Properties predicted by machine learning for known or invented materials:

| crystal | theory | minimum atom–atom distance between film and substrate [Å] |
|---|---|---|
| TiO$_{2}$(100) (P4$_{2}$/mnm) with a Ca$_{3}$WO$_{6}$(10$\bar{1}$) (P2$_{1}$/c) overlayer | ML-r2SCAN+rVV10 | 1.80 |